Machine-learning estimates, not calculations

At the ML-r2SCAN+rVV10 level, Fm-3m ScS(100) on P4/nmm Ba2OTe(001) (remark: this method failed a lab check: work of separation) shows a work per unit area to separate the interface into two free surfaces of 0.4 J m⁻².
At the ML-r2SCAN+rVV10 level, R3̄m bismuth(0001) on Im3̄m iron(110) shows a work per unit area to separate the interface into two free surfaces of 1.7 J m⁻².
At the ML-r2SCAN+rVV10 level, Fm3̄m copper(111) on Fm3̄m germanium telluride (111) (remark: this method failed a lab check: work of separation) shows a work per unit area to separate the interface into two free surfaces of 1.1 J m⁻².
According to ML-r2SCAN+rVV10, Fm3̄m Co₂MnSi(110) on Pbam Ru₅Si₃(110) has a work per unit area to separate the interface into two free surfaces of 4.4 J m⁻².
According to ML-r2SCAN+rVV10, P63/mmc Mg(0001) on Pm-3m YbHg(100) has a work per unit area to separate the interface into two free surfaces of 1.7 J m⁻².
At the ML-r2SCAN+rVV10 level, Fddd TiSi2(010) on Pm-3m SmRh(111) shows a work per unit area to separate the interface into two free surfaces of 3.7 J m⁻².
At the ML-r2SCAN+rVV10 level, Fm3̄m potassium telluride (110) on Fd3̄m germanium(100) shows a work per unit area to separate the interface into two free surfaces of 0.7 J m⁻².
According to ML-r2SCAN+rVV10, gold(111) in contact with litharge-type tin monoxide (001) (remark: this method failed a lab check: a work of adhesion's change between two substrates) has a reversible work per unit area to separate the interface into two free surfaces of 1.1 J m⁻².